Compound, Space group, Functional, Predicted E_gap [eV]
Ti2Al2PRuO12, Cmm2, ML-r²SCAN, 0.28